{"formula": "ZnSe1−xTex (x = 0.8125)/Hg0.25Zn0.4375Cd0.3125S heterostructure, pseudomorphic on ZnTe(001)", "xc": "ML-HSE06+SOC", "remark": "this method failed a lab check", "CBO (Hg0.25Zn0.4375Cd0.3125S relative to ZnSe0.1875Te0.8125) [eV]": -1.11}